Surrogate-model predictions

compound	symmetry	case	theory	remark	result
α-quartz SiO2	-	nearest-neighbor pair of a carbon atom occupying an oxygen site and an arsenic atom occupying an oxygen site	ML-estimated HSE06	shallow levels aren't counted	ε(+2/+1) referenced to the valence band edge 1.56 eV
3C-SiC	-	fluorine at a silicon site next to substitutional iodine on the carbon sublattice	ML-predicted HSE06	-	binding energy with pair and constituents neutral 4.23 eV
C	Fd-3m, No. 227	complex of a vanadium substitutional and the hydrogen interstitial	estimated HSE06	-	complex binding energy (Fermi level at the valence band maximum, positive if bound) 0.09 eV
Si2N2O	Cmc21	interstitially diffusing S [+2], orthorhombic	ML-predicted r2SCAN	-	activation energy for migration 0.98 eV